Estimates, from a fitted model

For each compound: ML-estimated bulk modulus [GPa]; ML-estimated thermal conductivity [W/(m K)]; ML-estimated shear modulus [GPa]; ML-estimated Debye temperature [kelvins]; ML-estimated mean atomic volume [Å³ per atom]
TeS (R3m), 18.5, 1.91, 12.8, 167, 27
Sr4SbPO, 49.4, 1.16, 31.9, 270, 28
Pt2Hf4N (Fd-3m, cubic), 217, 3.24, 82, 230, 16.7
HfO, 226, 12.6, 132, 419, 12.1
PrPdGe, 105, 5.8, 35.3, 245, 21
MnPdAs, 89, 7.5, 23.0, 204, 16.1
TmBr3, 17.3, 1.31, 8.9, 139, 34
Cr2Hf6Dy6H2O25, 172, 1.72, 86, 448, 12.0
SnV, 104, 5.7, 66, 344, 18.7
orthorhombic perovskite GaSmO3, 185, 6.0, 92, 517, 11.3
Pr0.7Al0.3B5.87, 175, 53, 135, 779, 9.5
Nd10S3, 52, 8.2, 26.9, 203, 28
As4Se5, 14.8, 1.25, 11.0, 167, 27
Pt3F, 214, 27.9, 53, 218, 14.2
PrB4.9895Ge0.8805, 152, 35.8, 93, 576, 11.4
CoH2, 145, 24.9, 67, 607, 5.8